Properties predicted by machine learning for possibly hypothetical materials (not first-principles results)

ML-r2SCAN+rVV10 run on Tm5Mg2S8 (thulium magnesium sulfide) in Immm, (105) facet finished: vacuum work function = 2.66 eV
ML-r2SCAN meta-GGA run on Zr6AgAu2 intermetallic in P3m1, (0001) facet finished: vacuum work function = 3.75 eV